Surrogate-model predictions

Q: What does ML-predicted r2SCAN give for Ta(i) [+1] in zinc-blende AlAs?
A: The migration barrier is 1.77 eV.

Q: What does estimated r2SCAN give for interstitial Co atoms in charge state +1 in TiO2 (space group P42/mnm) (rutile)?
A: The kinetic barrier to long-range diffusion is 0.92 eV.

Task: estimate the estimated r2SCAN result for O-site C with an adjacent O vacancy carrying total charge -2 in BeO (wurtzite).
Answer: migration barrier 5.08 eV

Task: estimate the ML-estimated r2SCAN result for the +2 state of Au in interstitial configuration in ZrO2 (monoclinic).
Answer: long-range migration barrier 3.16 eV

Task: estimate the ML-estimated HSE06 result for interstitially diffusing Re [+1] in ZnTe (zinc-blende).
Answer: migration enthalpy 1.14 eV

Task: estimate the ML-estimated r2SCAN result for the +1 state of the P interstitial in monoclinic HfO2.
Answer: diffusion barrier 2.28 eV

Task: estimate the ML-predicted HSE06 result for the +2 state of vacancy-assisted Se on O sites (with V_O) in Al2O3 (space group C2/m) (θ-phase).
Answer: migration energy 2.57 eV

Q: What does estimated r2SCAN give for Au atom at an interstitial site carrying total charge +3 in Ga2O3 (β-phase)?
A: The migration enthalpy is 1.05 eV.

Q: What does ML-r2SCAN give for substitutional I on the Co sublattice diffusing with a Co vacancy in CoSi2 (space group Fm-3m) (fluorite-type)?
A: The migration barrier is 2.93 eV.

Task: estimate the ML-r2SCAN result for Ni migration by the interstitial mechanism in InP (space group F-43m) (zinc-blende, charge +2).
Answer: hopping barrier for long-range diffusion 0.96 eV

Task: estimate the ML-predicted r2SCAN result for vacancy-mediated As_Si (V_Si partner), q = -2 in SiC (3C).
Answer: migration barrier 3.3 eV

Q: What does ML-r2SCAN give for interstitial Ni atoms in charge state +2 in Cu2O (cuprite)?
A: The migration barrier is 0.72 eV.

Q: What does estimated r2SCAN give for the interstitial C atom in charge state -2 in quartz-type GeO2?
A: The migration barrier is 1.77 eV.

Task: estimate the ML-estimated r2SCAN result for the +2 state of interstitially diffusing Pd in InGaAs2 (ordered zinc-blende).
Answer: migration barrier 0.54 eV

Q: What does ML-predicted HSE06 give for the +3 state of Ga in interstitial configuration in Si3N4 (β-phase)?
A: The migration barrier is 0.14 eV.

Task: estimate the ML-predicted HSE06 result for the +2 state of Ni_i in Si (space group Fd-3m) (diamond-cubic).
Answer: migration barrier 0.6 eV

Task: estimate the estimated r2SCAN result for Sn(i) carrying total charge +2 in La2O3 (space group P-3m1) (hexagonal).
Answer: kinetic barrier to long-range diffusion 1.25 eV

Task: estimate the surrogate r2SCAN result for Li_Si–V_Si pair in NiSi (orthorhombic).
Answer: rate-limiting migration barrier 1.67 eV

Q: What does ML-predicted r2SCAN give for the 0 state of diffusing Cr interstitials in LaAlO3 (rhombohedral)?
A: The migration barrier is 1.27 eV.

Q: What does ML-r2SCAN give for diffusing Cr interstitials carrying total charge +1 in wurtzite ZnO?
A: The migration enthalpy is 0.72 eV.

Task: estimate the ML-predicted r2SCAN result for Cr(Pt) diffusing via V(Pt) in Pt (fcc).
Answer: hopping barrier for long-range diffusion 1.25 eV

Task: estimate the ML-r2SCAN result for Pd(i) carrying total charge +4 in HfSiO4 (zircon-type).
Answer: migration barrier 1.34 eV

Task: estimate the ML-HSE06 result for La(Sc) diffusing via V(Sc), q = -3 in Sc2O3 (space group Ia-3) (bixbyite).
Answer: migration barrier 2.87 eV

Task: estimate the ML-predicted r2SCAN result for Zn-site Ta with an adjacent Zn vacancy in charge state -2 in ZnS (zinc-blende).
Answer: migration barrier 1.59 eV